Predictions of a model fitted to DFT for real and hypothetical materials (not first-principles results)

ML-DFT (r2SCAN) run on trigonal iridium palladium antimonide IrPd3Sb4 (space group No. 164) finished: estimated band gap E_g = 0.00 eV